Estimates, from a fitted model

For each compound: ML-estimated band gap E_g [eV]; ML-estimated Debye temperature [K]; ML-estimated bulk modulus [gigapascals]
Al$_{0.76}$In$_{0.24}$P: 2.40 441 80
OsTe$_{2}$I$_{12}$: 1.09 102 12
K$_{2}$CuI$_{4}$: 1.75 110 12
AgIn$_{0.94}$Al$_{0.06}$O$_{2}$: 2.57 299 140
La2Cu2Te3S: 0.96 234 59
Hf$_{1.86}$AgS$_{4}$: 1.74 213 80
Rb2NaInCl6: 4.65 205 21
K8Ca2Hf2TiN8: 2.18 309 53
CeZn$_{3}$As$_{0.6}$P$_{2.4}$: 0.48 319 73
NiC$_{2}$S$_{2}$O$_{2}$: 2.47 291 24
Fe$_{2}$MgSe$_{4}$Zn [I$\bar{4}$]: 1.81 238 55
Co0.03Zn0.97O: 3.34 422 140
LaV$_{4}$S$_{8}$: 0.18 385 90
ZnPSeTe$_{2}$: 1.54 181 33
K$_{6}$Ta$_{3.09}$Nb$_{0.91}$S$_{22}$: 1.94 198 19
Mg$_{3}$Sb$_{1.75}$Bi$_{0.25}$: 0.53 219 41
MgHg3Se4: 0.67 158 50
Cd$_{0.37}$Zn$_{0.63}$Se: 2.22 230 60
K$_{2}$AgBr$_{2}$I: 3.42 145 18
RbTa$_{3}$Mn$_{2}$O$_{12}$: 2.26 392 120
SIn$_{2}$CuSe$_{4}$: 1.12 199 40
YSbSe$_{2}$O: 0.90 221 60
MgGeLi$_{2}$: 0.88 463 43
CsYS$_{2}$: 3.89 268 46